crystal & space group & case & functional & remark & result \\
\hline
monoclinic In2Te3 & Cc, #9 & indium vacancy (V_In) & ML-r²SCAN+rVV10 with HSE06 band edges & further charges may be stable & acceptor ionization energy (−1/0) 0.20 eV \\
hexagonal CaSc5(20-21) surface & P6/mmm, #191 & - & ML-r²SCAN+rVV10 & - & WF 3.21 eV \\
tetragonal Ba5Y8Mg4O21 & I4/m, #87 & - & ML-r²SCAN & without LO-TO splitting & highest phonon wavenumber at q = 0 (without LO–TO splitting) 637 cm-1 \\
orthorhombic LiBeCr3Si9N & Pbcm, #57 & neutral nitrogen vacancy (V_N), μ_N at the N-rich limit & ML-r²SCAN & - & energy of formation 3.30 eV \\